Estimates for ideal, clean interfaces

Q: What does ML-estimated r2SCAN+rVV10 give for tetragonal Sn (101) grown on monoclinic HfTe₃ (001)?
A: The ideal work of separation is 0.64 J/m².

Task: estimate the ML-estimated r2SCAN+rVV10 result for the Ce (001)–Ca-terminated CaTiO₃ (010) interface (remark: this method failed a lab check: a work of adhesion's change between two substrates).
Answer: ideal work of separation 1.31 J/m²

Q: What does ML-estimated r2SCAN+rVV10 give for Zr(0001) on Nb2C(01−11) (anti-CdI2 structure) (remark: this method has passed no lab check, and failed one on pairs that react)?
A: The ideal work of separation is 4.02 J/m².

Task: estimate the ML-estimated r2SCAN+rVV10 result for Pm-3m PaIr3(110) on Pnma SrHfO3(010) (remark: this method failed a lab check: work of separation).
Answer: ideal work of separation 2.31 J/m²

Q: What does ML-estimated r2SCAN+rVV10 give for Ga(010) on KBr(001) (rock salt structure) (remark: this method failed a lab check: a work of adhesion's change between two substrates)?
A: The ideal work of separation is 0.33 J/m².

Q: What does ML-estimated r2SCAN+rVV10 give for monoclinic LaTaO₄ (100) grown on tetragonal AlGaAs₂ (100) [zincblende (110)]?
A: The ideal work of separation is 1.28 J/m².

Q: What does ML-estimated r2SCAN+rVV10 give for tetragonal Ni₂B (110) grown on tetragonal HfO₂ (100) (remark: this method failed a lab check: work of separation)?
A: The ideal work of separation is 1.95 J/m².

Task: estimate the ML-estimated r2SCAN+rVV10 result for L21 Co₂FeAl (110) grown on cubic Ir (111).
Answer: ideal work of separation 5.11 J/m²

Task: estimate the ML-estimated r2SCAN+rVV10 result for fcc Al (100) grown on cubic RuS₂ (100) (remark: this method failed a lab check: work of separation).
Answer: ideal work of separation 1.79 J/m²

Q: What does ML-estimated r2SCAN+rVV10 give for Fm-3m Au(111) on Pnnm Pd2B(010)?
A: The ideal work of separation is 2.41 J/m².

Q: What does ML-estimated r2SCAN+rVV10 give for the La (001)–Ti-terminated TiB₂ (0001) interface (remark: this method has passed no lab check, and failed one on pairs that react)?
A: The ideal work of separation is 2.63 J/m².

Task: estimate the ML-estimated r2SCAN+rVV10 result for pyroxene-type BiGaO₃ (001) grown on orthorhombic BaSiN₂ (010).
Answer: ideal work of separation 0.59 J/m²

Q: What does ML-estimated r2SCAN+rVV10 give for P3121 BeF2(01-11) on Fm-3m MgO(100)?
A: The ideal work of separation is 0.87 J/m².

Q: What does ML-estimated r2SCAN+rVV10 give for P63/mmc Ti(10-10) on Pnnm Zr2Se(010)?
A: The ideal work of separation is 3.33 J/m².

Task: estimate the ML-estimated r2SCAN+rVV10 result for hexagonal Pd₂Si (0001) grown on trigonal Sc₂C (10-10).
Answer: ideal work of separation 2.95 J/m²

Q: What does ML-estimated r2SCAN+rVV10 give for R-3m PtCoO2(01-12) on Pnma NiGe(001)?
A: The ideal work of separation is 2.01 J/m².

Task: estimate the ML-estimated r2SCAN+rVV10 result for rhombohedral LaCuO₃ (11-20) grown on monoclinic Pt₃Si (10-1).
Answer: ideal work of separation 2.56 J/m²

Q: What does ML-estimated r2SCAN+rVV10 give for Pmmn RuB2(100) on F-43m InSb(111)A (remark: this method failed a lab check: work of separation)?
A: The ideal work of separation is 1.62 J/m².

Q: What does ML-estimated r2SCAN+rVV10 give for hexagonal Tm (0001) grown on bcc Nb (110)?
A: The ideal work of separation is 3.25 J/m².

Task: estimate the ML-estimated r2SCAN+rVV10 result for Fm-3m Pt(100) on R-3m KErS2(10-14) (remark: this method failed a lab check: work of separation).
Answer: ideal work of separation 1.74 J/m²

Q: What does ML-estimated r2SCAN+rVV10 give for orthorhombic V₂B₃ (111) grown on orthorhombic Ag₃Sn (021)?
A: The ideal work of separation is 2.07 J/m².

Task: estimate the ML-estimated r2SCAN+rVV10 result for P-3m1 Sb2Te(0001) on Pm-3m Pd3Sn(111).
Answer: ideal work of separation 1.29 J/m²

Task: estimate the ML-estimated r2SCAN+rVV10 result for α-Ti₃AlC₂ (0001) grown on rhombohedral CsICl₂ (01-12) (remark: this method failed a lab check: work of separation).
Answer: ideal work of separation 3.14 J/m²

Task: estimate the ML-estimated r2SCAN+rVV10 result for cubic AuZn (110) grown on C15 NdMg₂ (100).
Answer: ideal work of separation 2.36 J/m²

Task: estimate the ML-estimated r2SCAN+rVV10 result for cubic DyH₂ (110) grown on cubic Nb₃Al₂C (110).
Answer: ideal work of separation 2.38 J/m²

Task: estimate the ML-estimated r2SCAN+rVV10 result for Ccce AuSn4(001) on P63/mmc K3As(0001) (remark: this method failed a lab check: work of separation).
Answer: ideal work of separation 0.93 J/m²

Task: estimate the ML-estimated r2SCAN+rVV10 result for 1T-PtTe₂ (0001) grown on rhombohedral TlBiS₂ (0001) (remark: this method failed a lab check: work of separation).
Answer: ideal work of separation 0.33 J/m²

Q: What does ML-estimated r2SCAN+rVV10 give for cubic ZnAl₂O₄ (110) grown on rhombohedral Ba₃As₂O₈ (01-12)?
A: The ideal work of separation is 1.7 J/m².

Task: estimate the ML-estimated r2SCAN+rVV10 result for hexagonal LiPd (0001) grown on rhombohedral LiPb (01-12).
Answer: ideal work of separation 2.13 J/m²

Q: What does ML-estimated r2SCAN+rVV10 give for tetragonal Co₂B (101) grown on tetragonal HfSiS (001)?
A: The ideal work of separation is 1.48 J/m².

Task: estimate the ML-estimated r2SCAN+rVV10 result for orthorhombic NiSi (001) grown on half-Heusler LiAlGe (110) (remark: this method failed a lab check: work of separation).
Answer: ideal work of separation 1.93 J/m²

Q: What does ML-estimated r2SCAN+rVV10 give for tetragonal Li₂CN₂ (101) grown on triclinic HfZrO₄ (101) [baddeleyite (-101)]?
A: The ideal work of separation is 1.22 J/m².